Surrogate-model predictions

| crystal | method | interfacial work of separation [J m⁻²] |
|---|---|---|
| cubic Ir(100) deposited on hexagonal NbN(10-12) | surrogate r²SCAN+rVV10 | 5.59 |
| cubic Co2MnSi(211) deposited on hexagonal WC(11-20) | surrogate r²SCAN+rVV10 | 4.09 |